Estimates for ideal, clean interfaces

compound  functional  remark  work of separation [J/m^2]
TbN(100) (Fm-3m) covered by LaVO4(001) (P21/c)  surrogate r²SCAN+rVV10  -  1.28
CdSnAs2(101) (I-42d) covered by Mo2C(101) (Pbcn)  surrogate r²SCAN+rVV10  this method failed a lab check: work of separation  2.64
Cmcm NbB(001) on Pm-3m VTc(110)  surrogate r²SCAN+rVV10  -  4.77
ThNi2(10-11) (P6/mmm) covered by ZrSiS(001) (P4/nmm)  surrogate r²SCAN+rVV10  -  1.71